At the ML-r2SCAN level, AsAuFRh (P4/nmm) shows a predicted band-gap energy of 0.00 eV. According to ML-r2SCAN, the (210) surface of MoRhSi (Pnma) has a work function φ of 4.77 eV. According to ML-r2SCAN+U+rVV10, H4MgO4Pd (001) (P-1) has a surface formation energy of 0.33 J m⁻². According to ML-r2SCAN+rVV10, amorphous Te0.66Bi0.3Ti0.04O1.85 (remark: a learned potential made the glass) has an energy of formation from the elements of -1.26 eV atom⁻¹.